compound & space group & theory & reflectance at 633 nm [%] \\
\hline
Ni2HfGe & Cmcm, orthorhombic & ML-r²SCAN & 53.3 \\
Mg4Al5 & P6_3/mmc, hexagonal & ML-r²SCAN & 81.9 \\
Mg10Al8Ga8CoRh2 & P-42m, tetragonal & ML-r²SCAN & 64.8 \\
Zr2TiNb4Ga2Rh5 & P3m1, trigonal & ML-r²SCAN & 58.3 \\
CuPd4C2S4 & P3m1 & ML-r2SCAN+rVV10 & 45.7 \\
Ti7In5MoRh7 & P-62m, hexagonal & ML-r²SCAN & 56.6 \\
PdAgTe4 & P2/m, monoclinic & ML-r2SCAN+rVV10 & 75.5 \\
MgAgB & Pmma, orthorhombic & ML-r²SCAN & 66.6 \\